Values estimated by a neural network for known or invented materials (not calculations).

compound	functional	remark	band offset CBM(Ba0.5Pb0.5TiO3) − CBM(LaGa0.75Sc0.25O3) [eV]
LaGa0.75Sc0.25O3/Ba0.5Pb0.5TiO3 on NaNbO3(001)	an ML model of a dielectric-dependent hybrid+SOC	this method failed a lab check	-3.1